Calculated results with some random noise added

Compound, Symmetry, System, Method, E(2-/4-) - E_VBM [eV]
HfO2, Pca21, vacancy of O next to a vacancy of O, approximate DFT-HSE06, 5.33